Values estimated by a neural network for real and hypothetical materials.

Within ML-r2SCAN meta-GGA, TiPdWIr [F-43m, no. 216] is found to have an ω_p of 5.24 eV.
Within ML-r2SCAN meta-GGA, (Tl,Ga)O_x-inserted amorphous SiO2/HfO2 (inserted cations: 75% Tl, 25% Ga) (remark: a learned potential made the glass; this method failed a lab check; the HfO2 is largely crystalline) is found to have a V_th shift of -1.036 V.
Within ML-r2SCAN meta-GGA, the (112) surface of MgZnSiS4 [Pnma] is found to have a surface energy of 0.50 J m⁻².
Within ML-r2SCAN meta-GGA, a film of ScAl3 on 4H-SiC(000-1) is found to have an interface energy of 1.58 J m⁻².
Within ML-r2SCAN meta-GGA, Ti3Al on amorphous HfSiO4 (remark: a learned potential made the glass) is found to have an unrelaxed work of adhesion of 2.46 J m⁻².
Within ML-DD-RSH-CAM, Nb_{Ti} in bismuth pyrotitanate (Bi2Ti2O7) [C2/m, no. 12] (remark: further charges may be stable) is found to have an E(+/0) - E_VBM of 3.88 eV.
Within ML-r²SCAN+rVV10, ordered La3MnTe0.5S1.5 [P2/m, no. 10] is found to have an ω_p of 1.70 eV.
Within ML-r2SCAN meta-GGA, Sb in Ag at 500 K is found to have an intergranular segregation free energy of -0.18 eV.
Within ML-r2SCAN meta-GGA, largely disordered Pt3Y on top of Al2O3 (remark: a learned potential made the glass; this method failed a lab check) is found to have an EWF of 4.48 eV.
Br_{S} in calcium thiogallate (CaGa2S4) [Fddd, no. 70] (in the growth that favours it most) was studied in ML-r²SCAN with HSE06 band edges (remark: further charges may be stable), where its E_form (E_F at midgap) equals 1.10 eV.
HoThCu2Ni2Pd4 [Amm2, no. 38] was studied in ML-r2SCAN meta-GGA, where its enthalpy of formation equals -0.55 eV/atom.
Within ML-HSE06 hybrid DFT, ZnInPTe [Pmn21] is found to have a high-frequency dielectric constant of 8.4.
Within ML-r²SCAN+rVV10, BaCu2P2Se6 [P-1, no. 2] is found to have an incompressibility of 27.8 GPa.
Pt(111)/1L-MoSe2 was studied in ML-r²SCAN+rVV10, where its rigid work of separation equals 1.09 J m⁻².
Within ML-r2SCAN meta-GGA, CaYMg2Fe4 [P21/m, no. 11] is found to have an ω_p of 2.67 eV.
Within ML-r²SCAN+rVV10, cubic Cu3NbSe4(110) on top of hexagonal AcBr3(10-10) (remark: this method failed a lab check) is found to have an interfacial work of separation of 0.49 J m⁻².
Within ML-HSE06 + spin-orbit coupling, In0.875Ga0.125P/In0.5Ga0.5As on InP(001) (remark: this method failed a lab check) is found to have a band offset VBM(first layer) − VBM(second layer) of -0.40 eV.
CsRbLuTlBr6 [P3m1] was studied in ML-r²SCAN+rVV10, where its electron effective mass equals 1.25 mₑ.
Within ML-r2SCAN meta-GGA, Sn-Zn-Hf-O glass (cation ratio Sn:Zn:Hf = 65:26:9) (remark: a learned potential made the glass) is found to have a static relative permittivity ε_r of 15.1.
Mg_{Al} in ordered Sc0.25Al0.75N [Cm, no. 8] was studied in ML-HSE06 hybrid DFT (remark: further charges may be stable), where its E(0/-) - E_VBM equals 0.75 eV.
Within ML-r²SCAN+rVV10 with HSE06 band edges, a cubic Sc4C3(110)/HfO2(001) [Pbca] stack is found to have a band offset VBM(film) − VBM(substrate) of 4.73 eV.
Within ML-r²SCAN+rVV10, Ba2SrZn6Cd3S12(111) [P2/m, no. 10] (from the bulk band edges) is found to have an E_vac − E_VBM of 5.42 eV.
Cr6NiIr8PdRh2 [I4/mmm, no. 139] was studied in ML-r2SCAN meta-GGA, where its shear modulus μ equals 154 GPa.
HfV4O6 [P-31m, no. 162] was studied in ML-r²SCAN+U, where its electron effective mass equals 2.65 mₑ.